Surrogate-model predictions

Fm-3m Pd(100) on Fm-3m Cu(111)
functional: ML-predicted r2SCAN+rVV10
separation work: 3.62 J/m^2

P-421m BaS3(101) on R-3m CuRhO2(10-14)
functional: ML-predicted r2SCAN+rVV10
separation work: 1.04 J/m^2

cubic FeRh(110)/orthorhombic ZrTe5(010) junction
functional: ML-predicted r2SCAN+rVV10
separation work: 1.19 J/m^2

hexagonal Yb3Si5(10-11)/orthorhombic K2S3(100) junction
functional: ML-predicted r2SCAN+rVV10
remark: this method failed a lab check: work of separation
separation work: 1.46 J/m^2

orthorhombic Li2PdO2(011)/orthorhombic AlTaO4(001) junction
functional: ML-predicted r2SCAN+rVV10
separation work: 0.64 J/m^2

cubic NaI(100)/cubic CdTe(110) junction
functional: ML-predicted r2SCAN+rVV10
separation work: 0.25 J/m^2

rhombohedral BiI3(01-12)/cubic Cu3NbS4(110) junction
functional: ML-predicted r2SCAN+rVV10
separation work: 0.62 J/m^2

orthorhombic HfGe2(010)/hexagonal Ti3SiC2(0001) junction
functional: ML-predicted r2SCAN+rVV10
separation work: 4.73 J/m^2

R32 Ni3Se2(11-20) on Pm-3m CsCl(110)
functional: ML-predicted r2SCAN+rVV10
remark: this method failed a lab check: work of separation
separation work: 0.96 J/m^2

hexagonal CrSi2(10-10)/cubic AlSb(110) junction
functional: ML-predicted r2SCAN+rVV10
separation work: 1.99 J/m^2

rhombohedral NaInSe2(10-14)/orthorhombic P2O5(100) junction
functional: ML-predicted r2SCAN+rVV10
separation work: 0.25 J/m^2

trigonal Co2AlSi2(0001)/tetragonal W5Si3(110) junction
functional: ML-predicted r2SCAN+rVV10
separation work: 3.64 J/m^2

GaSe(0001) (P63/mmc)/orthorhombic CsO(010) junction
functional: ML-predicted r2SCAN+rVV10
separation work: 0.31 J/m^2

cubic CoSi2(110)/cubic CaS(100) junction
functional: ML-predicted r2SCAN+rVV10
remark: this method failed a lab check: work of separation
separation work: 0.68 J/m^2

orthorhombic Ru5Si3(110)/tetragonal Cu2S(100) junction
functional: ML-predicted r2SCAN+rVV10
remark: this method failed a lab check: work of separation
separation work: 2.27 J/m^2

tetragonal Gd2BiO2(103)/cubic Nb(110) junction
functional: ML-predicted r2SCAN+rVV10
separation work: 2.64 J/m^2